Estimated by a model fitted to DFT

compound & space group & system & theory & result \\
\hline
La2O3 & - & Cd atom at an interstitial site [0], hexagonal & estimated r2SCAN & migration enthalpy 0.77 eV \\
Y2O3 & Ia-3 & vacancy-mediated niobium diffusion, bixbyite, on Y's site, paired with a vacancy of Y, charge -1 & surrogate r2SCAN & migration barrier 3.34 eV \\
3C-SiC & - & Ni_Si bound to a nearest-neighbour Si vacancy [-1] & ML-r2SCAN & migration barrier 3.61 eV \\
HfO2 & Pca21 & O-site N with an adjacent O vacancy carrying total charge 0, polar orthorhombic & ML-HSE06 & activation energy for migration 2.1 eV \\
BN & F-43m & substitutional Ge on the B sublattice diffusing with a B vacancy in charge state -2, zinc-blende & ML-r2SCAN & diffusion barrier 3.56 eV \\
C54 TiSi2 & - & Zn_Si with a neighbouring V_Si & surrogate r2SCAN & rate-limiting migration barrier 1.01 eV \\
Al2O3 & R-3c & W_Al–V_Al complex with charge 0, corundum & surrogate r2SCAN & rate-limiting migration barrier 3.01 eV \\
rutile TiO2 & - & interstitial Mo carrying total charge +6 & ML-r2SCAN & migration barrier 1.3 eV \\